Predictions of a model fitted to DFT for materials that may not exist

MnAs (Pnma) / ML-DFT-r2SCAN / ħω_p: 3.38 eV
Ta$_{3}$InS$_{6}$ (P2$_{1}$2$_{1}$2) / ML-DFT-r2SCAN / ħω_p: 1.81 eV
MnAlY$_{3}$ (Cmcm) / ML-DFT-r2SCAN / ħω_p: 2.19 eV
SrPd4Li8 (P1) / ML-DFT-r2SCAN / ħω_p: 3.74 eV
Ni$_{3}$Co$_{9}$Fe$_{2}$ (P4mm) / ML-DFT-r2SCAN / ħω_p: 6.36 eV
Ir$_{4}$Ta$_{3}$Ti (P4/mmm) / ML-DFT-r2SCAN / ħω_p: 6.43 eV
Ru$_{5}$Mn$_{6}$Ta$_{4}$Hf$_{3}$ (P31m) / ML-DFT-r2SCAN / ħω_p: 1.86 eV
MoBi$_{3}$Sn$_{3}$CuTi$_{10}$ (P2$_{1}$/m) / ML-DFT-r2SCAN / ħω_p: 1.65 eV